Estimates, from a fitted model

Columns: ML-estimated total thermal conductivity [W/(m K)]; ML-estimated elastic modulus E [GPa]; ML-estimated volume modulus [gigapascals]; ML-estimated enthalpy of formation [eV/atom]
As$_{4}$NiS$_{8}$ is 2.2 41.6 23 -0.22
Tb$_{2}$Ir$_{2}$Ga is 12 119 130 -0.84
Mg3TeP2Sr3S14 is 0.9 48.4 38 -1.22
CdFe$_{2}$Bi$_{4}$ is 3.9 62 59 0.08
KGdMo$_{2}$S$_{8}$ is 1.6 30.5 26 -1.03
Ag4SeS is 0.28 36.6 61 -0.13
BiCr$_{3}$(RuO$_{3}$)$_{4}$ is 4.4 220 210 -1.56
Cd$_{2}$FeSbS$_{5}$ is 1.1 48.7 45 -0.55
CaNaP [P$\bar{6}$2m] is 3.3 75 45 -1.00
CoSnN is 11 162 120 -0.02
Rb$_{4}$PbCl$_{6}$ is 0.47 18.1 14 -1.92
Ba$_{2}$Bi$_{2}$Cd is 0.74 43.6 32 -0.83
DyY$_{3}$GaSb$_{5}$ is 7.8 88 66 -1.02
Ca$_{1.008}$Zn$_{0.984}$Fe$_{0.005}$Mn$_{0.003}$Na$_{0.4}$C$_{1.6}$O$_{6}$ is 2.3 92 90 -2.12
La$_{2}$Be$_{2}$SiO$_{7}$ is 3.4 181 150 -3.52
BaCeMnO5 is 2.5 135 110 -3.00
OsBr4 is 1.4 19.6 13 -0.31
FeI3 is 1.1 20.1 13 -0.30
NaSn$_{2}$P$_{3}$ is 3.2 51 41 -0.27
Na5Au2F11 is 1.2 44.2 33 -2.15
CaMg$_{2}$P$_{2}$ is 6.7 105 58 -1.12
BaH₄IrCl₆O₂ is 0.9 22.0 18 -1.29
lead(IV) sulfide (PbS$_{2}$) is 1.5 63 56 -0.36
Be2InGe2P5 is 19 134 80 -0.30